Estimates, from a fitted model

Short answer: ML-estimated fundamental band gap of Cs$_4$BiAs$_{2.97}$In$_{0.03}$Se$_7$ is 1.09 eV.

Per our discussion, RbLa$_2$AsS$_7$ (C2/c) has an ML-estimated bandgap of 2.23 eV.

One useful number: Co$_2$S$_3$ has an ML-estimated bandgap of 0.81 eV.

fwiw the ML-estimated band gap of Li$_{0.1}$Ag$_{0.9}$AuS$_2$ is 1.76 electron volts

Typical ML-estimated bandgap of NbTlAgS$_3$: 1.42 electron volts

yeah SrCdP$_4$O$_{12}$ has an ML-estimated band gap of 5.37 electronvolts

Among its properties, CuIrPbO$_4$ has an ML-estimated bandgap of 0.94 electron-volts.

Panel (b): Rb$_3$Li(MoO$_4$)$_2$, room-temperature ML-estimated bandgap 4.9 eV.